Neural-network predictions for materials that may not exist (not first-principles results)

6H-SiC(000-1)–ZrC interface; ML-r²SCAN with HSE06 band edges (remark: this method failed a lab check); n-type Schottky barrier: 1.5 eV
Ag$_{5}$Pb$_{2}$O$_{6}$ (10-10) (P-31m, trigonal); ML-r2SCAN; E$_{surf}$: 0.5 J/m^2
Na$_{3}$Ba$_{2}$SrBiSb$_{2}$ (Amm2, orthorhombic); ML-r²SCAN+rVV10; predicted E$_{g}$: 1.2 eV
MgZn3Se4 (P-43m), interstitial H, in the growth that favours it most; ML-r²SCAN with HSE06 band edges (remark: further charges may be stable); midgap formation energy: 1.9 eV